Surrogate-model predictions for real and hypothetical materials.

Calculations on Rb2NaIrCl6 in I4/m with ML-r²SCAN + spin-orbit coupling yield a spin-splitting coefficient α_VB of 0.0000 eV Å. With ML-r²SCAN + spin-orbit coupling, we obtain for Ga10Mg5WRu4O30 in P-1, no. 2 a spin-splitting coefficient α_VB of 0.0000 eV Å. Calculations on Zn5H6As3Br in R-3, no. 148 with ML-r²SCAN + spin-orbit coupling yield a spin-splitting coefficient α_VB of 0.0000 eV Å. With ML-r²SCAN + spin-orbit coupling, we obtain for Fr2KInBr6 in Fm-3m, no. 225 a spin-splitting coefficient α_VB of 0.0000 eV Å. Calculations on Cs2SbH in Pnma, no. 62 with ML-r²SCAN + spin-orbit coupling yield a spin-splitting coefficient α_VB of 0.0000 eV Å. With ML-r²SCAN + spin-orbit coupling, we obtain for Cs2Ge(IO3)6 in R-3, no. 148 a spin-splitting coefficient α_VB of 0.0000 eV Å. Calculations on La2Mg3Zn2In3O10 in Pnnm, no. 58 with ML-r²SCAN + spin-orbit coupling yield a spin-splitting coefficient α_VB of 0.0000 eV Å. With ML-r²SCAN + spin-orbit coupling, we obtain for N11Mg11BF2O3S in P-1, no. 2 a spin-splitting coefficient α_VB of 0.0000 eV Å. With ML-r²SCAN + spin-orbit coupling, we obtain for Rb2GeOSeS in C2/m, no. 12 a spin-splitting coefficient α_VB of 0.0000 eV Å. Calculations on Te14H18N2OS in P-1, no. 2 with ML-r²SCAN + spin-orbit coupling yield a spin-splitting coefficient α_VB of 0.0000 eV Å. With ML-r²SCAN + spin-orbit coupling, we obtain for Rb3VS4 in Pnma, no. 62 a spin-splitting coefficient α_VB of 0.0000 eV Å. Calculations on Ge3H7ClFN in P21/c with ML-r²SCAN + spin-orbit coupling yield a spin-splitting coefficient α_VB of 0.0000 eV Å. Calculations on Mg2ZnIn2GaAs3Se3 in Pmm2, no. 25 with ML-r²SCAN + spin-orbit coupling yield a spin-splitting coefficient α_VB of 0.1143 eV Å. Calculations on AlInAg2SeS3 in C2, no. 5 with ML-r²SCAN + spin-orbit coupling yield a spin-splitting coefficient α_VB of 0.1867 eV Å. Calculations on C26H22Cl2N2Ir4 in P-1, no. 2 with ML-r²SCAN + spin-orbit coupling yield a spin-splitting coefficient α_VB of 0.0000 eV Å. Calculations on C4H7InN2Na2O4S in Imma with ML-r²SCAN + spin-orbit coupling yield a spin-splitting coefficient α_VB of 0.0000 eV Å. With ML-r²SCAN + spin-orbit coupling, we obtain for K3Sr2USe6 in C2/m, no. 12 a spin-splitting coefficient α_VB of 0.0000 eV Å. With ML-r²SCAN + spin-orbit coupling, we obtain for C15H14F3I3O3 in P21/c a spin-splitting coefficient α_VB of 0.0000 eV Å. Calculations on CdAl4As4S in Cm with ML-r²SCAN + spin-orbit coupling yield a spin-splitting coefficient α_VB of 0.0948 eV Å. Calculations on Sn2SeO3 in Cm, no. 8 with ML-r²SCAN + spin-orbit coupling yield a spin-splitting coefficient α_VB of 0.1433 eV Å. Calculations on C28H26Se4NiZn4 in P-1 with ML-r²SCAN + spin-orbit coupling yield a spin-splitting coefficient α_VB of 0.0000 eV Å. Calculations on KNaRe2O8 in P-3m1, no. 164 with ML-r²SCAN + spin-orbit coupling yield a spin-splitting coefficient α_VB of 0.0000 eV Å. With ML-r²SCAN + spin-orbit coupling, we obtain for K8Be8AsP7 in P6_3/mmc, no. 194 a spin-splitting coefficient α_VB of 0.0000 eV Å. With ML-r²SCAN + spin-orbit coupling, we obtain for Sc2Br2Cl in C2/m, no. 12 a spin-splitting coefficient α_VB of 0.0000 eV Å. With ML-r²SCAN + spin-orbit coupling, we obtain for Sr2MgO2Br2 in I4/mmm, no. 139 a spin-splitting coefficient α_VB of 0.0000 eV Å. Calculations on CaHfSe3 in Pnma, no. 62 with ML-r²SCAN + spin-orbit coupling yield a spin-splitting coefficient α_VB of 0.0000 eV Å. With ML-r²SCAN + spin-orbit coupling, we obtain for FrAlSeS in Cc a spin-splitting coefficient α_VB of 0.1639 eV Å. With ML-r²SCAN + spin-orbit coupling, we obtain for Ag2NbO2(PO4) in C2/m, no. 12 a spin-splitting coefficient α_VB of 0.0000 eV Å. With ML-r²SCAN + spin-orbit coupling, we obtain for Ba2YAg5S6 in P3m1, no. 156 a spin-splitting coefficient α_VB of 0.0736 eV Å. With ML-r²SCAN + spin-orbit coupling, we obtain for HgO in Pnma, no. 62 a spin-splitting coefficient α_VB of 0.0000 eV Å. Calculations on CsK3Tl2Br6 in C2/m, no. 12 with ML-r²SCAN + spin-orbit coupling yield a spin-splitting coefficient α_VB of 0.0000 eV Å. Calculations on RbH2OI in Pmma, no. 51 with ML-r²SCAN + spin-orbit coupling yield a spin-splitting coefficient α_VB of 0.0000 eV Å.